Output of a DFT surrogate for possibly hypothetical materials

amorphous Ni34Ti24B42
functional: ML-DFT-r2SCAN
remark: a learned potential made the glass
density: 6.23 g/cm³

Al2O3-Lu2O3-SiO2 glass (molar ratio 86.4:7.8:5.8)
functional: ML-r²SCAN+rVV10
remark: a learned potential made the glass
density: 3.76 g/cm³

Te48Se35Ge17 glass
functional: ML-r²SCAN+rVV10
remark: a learned potential made the glass
density: 4.98 g/cm³

amorphous Ti61In32Zr7 oxide
functional: ML-r²SCAN+rVV10
remark: a learned potential made the glass
density: 5.00 g/cm³

Y0.52Hf0.48O1.38N0.24 glass
functional: ML-r²SCAN+rVV10
remark: a learned potential made the glass
density: 7.28 g/cm³

HfO2-SiO2-La2O3 glass (molar ratio 87:9.3:3.6)
functional: ML-r²SCAN+rVV10
remark: a learned potential made the glass
density: 8.62 g/cm³

Al2O3–HfO2–Y2O3 glass (34.3 mol% Al2O3, 50.7 mol% HfO2, 14.9 mol% Y2O3)
functional: ML-r²SCAN+rVV10
remark: a learned potential made the glass
density: 6.09 g/cm³

amorphous Zn80Si12Hf8 oxide
functional: ML-r²SCAN+rVV10
remark: a learned potential made the glass
density: 5.58 g/cm³

Si41S33Ag26 glass
functional: ML-r²SCAN+rVV10
remark: a learned potential made the glass
density: 4.24 g/cm³

amorphous Ge40As19Se41
functional: ML-r²SCAN+rVV10
remark: a learned potential made the glass
density: 4.72 g/cm³

Al2O3–SrO–HfO2 glass (34.2 mol% Al2O3, 38.9 mol% SrO, 26.8 mol% HfO2)
functional: ML-r²SCAN+rVV10
remark: a learned potential made the glass
density: 4.86 g/cm³

amorphous B52Zn48 oxynitride with 36% N
functional: ML-r²SCAN+rVV10
remark: a learned potential made the glass
density: 3.70 g/cm³